These calculated values have been blurred a little, so none is exact.

Result for a gallium–tantalum defect pair (Ga_{Zr}–Ta_{Zr}) in monoclinic ZrO2 (remark: some electrons of Ga_Zr–Ta_Zr(-3) may be the host's own), approximate DFT-r2SCAN level, transition level above valence band (-1/-3): 4.36 eV.
The value we adopt for the approximate DFT-HSE06 transition level above valence band (-1/-2) of an indium–nitrogen defect pair (In_{Sn}–N_{O}) in rutile SnO2 (remark: at or just beyond a band edge in HSE06) is 3.1 eV.
Note on a lutetium–nitrogen defect pair (Lu_{Hf}–N_{O}) in monoclinic HfO2 (remark: the host may rearrange around Lu_Hf–N_O(+5); Lu_Hf–N_O(+5) may not be converged; the host may rearrange around Lu_Hf–N_O(+4)): transition level above valence band (+5/+4) with approximate DFT-HSE06 is about 0.47 eV.
We report the approximate DFT-r2SCAN transition level above valence band (-2/-4) for a silicon–zinc defect pair (Si_{Al}–Zn_{Al}) in alpha-Al2O3 (R-3c) (remark: some electrons of Si_Al–Zn_Al(-4) may be the host's own; Si_Al–Zn_Al(-4) may not be converged) as 7.2 eV.
Approximate PBE0 transition level above valence band (0/-1) for an yttrium–vacancy defect pair (Y_{Al}–Va_{Al}) in alpha-Al2O3 (R-3c) (remark: Y_Al–v_Al can rearrange into a lower defect): about 1.73 eV.
Note that the approximate DFT-HSE06 transition level above valence band (-1/-2) for a tin–vacancy defect pair (Sn_{Ga}–Va_{In}) in ZnGaInO4 (P2/m, ordered arrangement of the alloy atoms) (remark: Sn_Ga–v_In(-1) can rearrange into a lower defect; Sn_Ga–v_In(-2) can rearrange into a lower defect; Sn_Ga–v_In can rearrange into a lower defect) is about 1.06 eV.
